ML-r2SCAN predicts that Hf2Ni2Sc (No. 127) has a permittivity at 633 nm (ε2) of 18.4.
ML-r2SCAN predicts that Pt5Si (No. 12) has a permittivity at 633 nm (ε2) of 23.1.
ML-r2SCAN gives Sr3Pd8Ag (No. 160) a permittivity at 633 nm (ε2) of 16.6.
ML-r2SCAN gives CaYPd2Al4 (No. 38) a permittivity at 633 nm (ε2) of 16.7.
ML-r2SCAN predicts that ScHfGaB (P4mm) has a permittivity at 633 nm (ε2) of 17.6.
ML-r2SCAN gives BaIn8HgAs10 (No. 38) a permittivity at 633 nm (ε2) of 7.7.
ML-r2SCAN gives La2MgCu (No. 123) a permittivity at 633 nm (ε2) of 17.0.
ML-r2SCAN gives Ti4GaC2P (No. 187) a permittivity at 633 nm (ε2) of 18.5.
ML-r2SCAN gives AgGa2Al3 (No. 12) a permittivity at 633 nm (ε2) of 27.7.
ML-r2SCAN gives NbNi2B2 (No. 139) a permittivity at 633 nm (ε2) of 20.7.
ML-r2SCAN predicts that La6Ge7 (No. 166) has a permittivity at 633 nm (ε2) of 21.0.
ML-r2SCAN predicts that CoRh4Pt (P4/mmm) has a permittivity at 633 nm (ε2) of 30.2.
ML-r2SCAN gives AsMgZn17 (No. 160) a permittivity at 633 nm (ε2) of 38.8.
ML-r2SCAN gives ThNi5S (No. 123) a permittivity at 633 nm (ε2) of 22.7.
ML-r2SCAN predicts that ZrTiSb (No. 139) has a permittivity at 633 nm (ε2) of 17.9.
ML-r2SCAN predicts that LiZnCr2CuGe2 (Cm) has a permittivity at 633 nm (ε2) of 21.1.
ML-r2SCAN predicts that Y14Hf5B26Ir14N7 (No. 59) has a permittivity at 633 nm (ε2) of 14.2.
ML-r2SCAN predicts that Y4CoSe2S (No. 10) has a permittivity at 633 nm (ε2) of 7.6.
ML-r2SCAN gives Ca2MgNb2 (No. 71) a permittivity at 633 nm (ε2) of 18.3.
ML-r2SCAN predicts that Sr2Zn3CuGe4 (No. 115) has a permittivity at 633 nm (ε2) of 12.4.
ML-r2SCAN predicts that PtSnTe2 (No. 166) has a permittivity at 633 nm (ε2) of 26.8.
ML-r2SCAN gives Y3NiIn3 (No. 12) a permittivity at 633 nm (ε2) of 14.1.
ML-r2SCAN gives ordered NiAl0.8In0.2 (No. 123) a permittivity at 633 nm (ε2) of 9.7.
ML-r2SCAN predicts that Ta4VGe3 (No. 140) has a permittivity at 633 nm (ε2) of 23.6.